Estimated by a model fitted to DFT

Calculations on cubic ScSb(100) on rhombohedral CuInO2(01-12) with surrogate r²SCAN+rVV10 (remark: this method failed a lab check: work of separation) yield a work of separation per unit area of 1.04 J/m2.

With surrogate r²SCAN+rVV10, we obtain for Fm-3m YB12(110) on Fd-3m HfW2(100) a work of separation per unit area of 5.23 J/m2.

With surrogate r²SCAN+rVV10, we obtain for orthorhombic SrSn(010) on hexagonal LaCu2(0001) a work of separation per unit area of 1.4 J/m2.

With surrogate r²SCAN+rVV10, we obtain for Hf(0001) on V-ended SrVO3(001) (cubic perovskite structure) (remark: this method has passed no lab check, and failed one on pairs that react) an interface separation energy of 3.56 J/m2.

Calculations on Ibam Ti6Ge5(010) on Fm-3m NiSi2(110) with surrogate r²SCAN+rVV10 yield a work of separation per unit area of 2.49 J/m2.

With surrogate r²SCAN+rVV10, we obtain for Fm-3m TaN(100) on Pnma BaCl2(001) (remark: this method failed a lab check: work of separation) a work of separation per unit area of 0.58 J/m2.

Calculations on tetragonal Hf3Ge2(100) on AlB2-type YSi2(10-11) with surrogate r²SCAN+rVV10 yield a work of separation per unit area of 2.6 J/m2.

Calculations on orthorhombic SrSn(111) on cubic SrTiO3(110) with surrogate r²SCAN+rVV10 (remark: this method failed a lab check: work of separation) yield a work of separation per unit area of 1.32 J/m2.

Calculations on Pm-3m NdB6(111) on Immm Li2PdO2(011) with surrogate r²SCAN+rVV10 (remark: this method failed a lab check: work of separation) yield a work of separation per unit area of 1.08 J/m2.

Calculations on tetragonal Mo3B2(201) on rhombohedral CuAlO2(01-12) with surrogate r²SCAN+rVV10 (remark: this method failed a lab check: work of separation) yield a work of separation per unit area of 1.55 J/m2.

Calculations on orthorhombic ZrTe5(010) on hexagonal Pt2Si3(0001) with surrogate r²SCAN+rVV10 yield a work of separation per unit area of 0.89 J/m2.

With surrogate r²SCAN+rVV10, we obtain for L12 ThRh3(110) on ilmenite-type CaSnO3(10-14) (remark: this method failed a lab check: work of separation) a work of separation per unit area of 2.39 J/m2.